Calculated results with some random noise added

compound; system; functional; remark; result
α-Al2O3; C_O substitutional defect adjacent to a single Ge atom replacing Al; approximate HSE06; "C_O–Ge_Al(+5) may not be converged; C_O–Ge_Al(+4) may not be converged; the host may rearrange around C_O–Ge_Al(+4)"; E(+5/+4) − E_VBM 1.42 eV
cubic In2O3; Ca in place of one In atom; approximate HSE06; the host may rearrange around Ca_In(+1); (+1/0) level measured from the valence band maximum 0.53 eV